Neither calculated nor measured, every value below is a machine-learned model's estimate of what the named method would find. Some random noise has been added.

ML-HSE06 neutral binding energy (referenced to the two isolated neutral defects, positive if pairing is favoured) for the nearest-neighbour pair of a single O atom replacing Ge and Cu occupying one Si site in SiGe, ordered as zinc blende (the real alloy is random): about 1.48 eV.
Note on the 1NN complex of the Pt_i defect with Na on a host lattice site in Si (Fd-3m) (remark: all defects neutral): binding energy with ML-HSE06 is about 3.10 eV.
The predicted pair binding energy (energy of the isolated neutral defects minus that of the neutral pair) for the first-neighbour pair formed by one Zn atom in an interstitial position and Ca on the Ge sublattice in germanium, using ML-HSE06, is 2.3 eV.
Property: stepwise interstitial binding energy; system: interstitial B trapped by the dopant-decorated vacancy SeV in silicon (remark: all defects neutral); ML-HSE06 value: 5.77 eV.
